Estimates, from a fitted model

# ML-estimated E_g [electronvolts]; ML-estimated Debye characteristic temperature [kelvins]; ML-estimated linear coefficient of thermal expansion [10⁻⁶/K]; ML-estimated bulk modulus [GPa]; ML-estimated thermal conductivity [W/(m K)]
Sr$_7$Al$_2$Fe$_6$O$_{19}$: 2.2, 454, 10.0, 140, 3.86
Cd$_{0.04}$In$_{0.98}$Te$_{0.02}$As$_{0.96}$: 0.52, 237, 5.1, 58, 9.3
Na$_{0.7}$Li$_{0.3}$AsSe$_2$: 1.7, 192, 26.6, 22.6, 0.81
KNaNi3S4: 0.9, 252, 23.9, 34.0, 2.65
Al2Ag2Bi1.75Tb0.25S3Cl8 [P-62c]: 2.2, 173, 18.4, 24.6, 0.404
GaSb0.2As0.8: 1.0, 321, 6.2, 70, 11.6
In$_{0.09}$Ga$_{0.91}$As: 1.3, 328, 6.3, 72, 12.6
Cu$_{1.9}$Ag$_{0.1}$ZnSnS$_4$: 1.5, 304, 9.3, 70, 3.27
Lu$_{0.42}$Tm$_{0.58}$VO$_4$: 3.6, 412, 4.7, 141, 6.3
La3Pd2Tl3Te6O22: 2.2, 259, 13.1, 57, 1.22
Hg$_4$Bi$_2$I$_3$: 1.1, 97.5, 26.2, 21.5, 0.395
BaZr$_{0.95}$Fe$_{0.05}$O$_3$: 3.4, 527, 7.3, 156, 5.5
Tb$_{1.5}$Tm$_{0.5}$O$_3$: 4.6, 385, 8.5, 148, 5.1
KBiPbSe$_3$: 0.72, 167, 21.8, 32.0, 0.51
Dy$_6$Zn(SiSe$_7$)$_2$: 2.0, 239, 11.4, 63, 0.80
Ca0.04Cd0.96F2: 6.9, 326, 19.1, 99, 3.16